Estimated by a model fitted to DFT

ML-r2SCAN+rVV10 predicts that F-43m LiZnN(110) on Pbam Pb3O4(100) has an ideal work of separation of 1.42 J/m^2.
ML-r2SCAN+rVV10 predicts that Cu$_{2}$MgSiSe$_{4}$(010) deposited on CdF$_{2}$(111) has an ideal work of separation of 0.5 J/m^2.